Machine-learning estimates, not calculations

1. m-HfO2, Ti at a Hf site paired with a Mn_i interstitial: surrogate HSE06 binding energy when E_F lies at the conduction band's bottom -0.01 eV
2. α-Al2O3 (space group R-3c), nearest-neighbour pair of Sn at a site normally held by Al and substitutional Ti on the Al site: ML-estimated HSE06 (remark: shallow levels aren't counted) ε(+1/0) referenced to the valence band edge 5.48 eV
3. monoclinic Ga2O3, single F interstitial and a vacancy left by a missing Ga atom side by side: surrogate HSE06 binding energy in the neutral charge state 2.17 eV
4. ZnO (space group P63mc), N substituting O and migrating via a O vacancy with charge -1, wurtzite: estimated r2SCAN migration barrier 2.64 eV
5. 4H-SiC, K_i-O_i pair: surrogate HSE06 neutral binding energy 0.73 eV
6. SiGe, ordered as zinc blende (the real alloy is random), Sn on Si's site next to interstitial Be: ML-predicted HSE06 binding energy with the Fermi level at the valence band's top 0.09 eV
7. crystalline InGaZnO4, with Ga and Zn ordered in rows, Sn occupying one Ga site and B occupying one In site side by side: ML-estimated HSE06 pair binding energy at total charge +1 0.24 eV
8. diamond cubic Si, complex of an Al atom occupying a Si site and a K atom at an interstitial site: ML-estimated HSE06 charge-neutral pair binding energy 1.73 eV
9. bulk 2H-MoS2, nearest-neighbor pair of a S_Mo substitution and B replacing a Mo atom: surrogate HSE06 binding energy (positive if they attract) (B_Mo(0) + S_Mo(0) → B_Mo–S_Mo(0)) 0.68 eV
10. ZB GaAs, nearest-neighbor pair of an extra, interstitial fluorine atom and a Zr_Ga substitution: surrogate HSE06 binding energy for all-neutral constituents 1.92 eV
11. bixbyite In2O3, first-neighbour pair formed by Na at an interstitial site and F on the O sublattice: surrogate HSE06 complex binding energy for total charge +2 -0.33 eV
12. ZnS, Hf(i)(+2), zinc-blende: ML-HSE06 migration energy 1.42 eV
13. bulk 2H-WS2, Hf_W-Re_W pair: estimated HSE06 (remark: shallow levels aren't counted) E_C − ε(0/-1) 1.38 eV
14. wurtzite GaN (space group P63mc), Al_Ga substitution paired with Zr at a Ga site: estimated HSE06 binding energy (positive if they attract) (Fermi level at the conduction band's bottom) 0.01 eV
15. wurtzite AlN, nearest-neighbor pair of Li substituting for Al and Cl on the N site: ML-HSE06 (remark: shallow levels aren't counted) ε(+2/+1) referenced to the valence band edge 0.28 eV
16. monoclinic ZrO2 (space group P21/c), nearest-neighbor pair of a Ni atom at an interstitial site and Y replacing a Zr atom: estimated HSE06 binding energy of the 0 complex 0.4 eV
17. α-quartz SiO2 (space group P3221), interstitial Be next to the Br_O substitutional defect: ML-HSE06 binding energy with the Fermi level at the valence band's top -1.5 eV
18. zinc-blende InP (space group F-43m), K interstitial adjacent to an interstitial C atom: estimated HSE06 pair binding energy for a Fermi level at the valence band's top -0.24 eV
19. CaF2 (space group Fm-3m), interstitial zirconium diffusion, fluorite-type, charge +2: estimated r2SCAN migration barrier 2.37 eV
20. rock-salt MgO, Sn_Mg-Zr_Mg complex: surrogate HSE06 fixed-charge binding energy for Sn_Mg(0) + Zr_Mg(0) → Sn_Mg–Zr_Mg(0) 0.76 eV
21. cubic Sc2O3 (space group Ia-3), Fe_i-N_i pair: surrogate HSE06 (remark: shallow levels aren't counted) E(+3/+2) − E_VBM 1.89 eV
22. SnO (space group P4/nmm), Br migration by the interstitial mechanism, tetragonal, charge -1: ML-estimated HSE06 migration barrier 0.29 eV
23. rutile SnO2, Hf_Sn-Sb_Sn complex: ML-HSE06 complex binding energy with E_F at mid-gap 0.07 eV
24. TaC (space group Fm-3m), Sn_Ta + V_Ta complex, rock-salt: estimated r2SCAN migration energy 4.86 eV
25. Y2O3, +1 state of interstitial Cl atoms, bixbyite: surrogate r2SCAN activation energy for migration 1.68 eV
26. C (space group Fd-3m), Bi on C's site next to Ga on C's site: ML-predicted HSE06 (remark: shallow levels aren't counted) thermodynamic 0/-1 level above the valence band 4.44 eV
27. HfZrO4 (space group Pc), interstitial H atom next to Zn on the Hf sublattice, an ordered alloy: estimated HSE06 fixed-charge binding energy (q = +2) 0.47 eV
28. cubic ZnTe, Sn_Zn-V_Zn pair: ML-estimated HSE06 pair binding energy at total charge 0 1.27 eV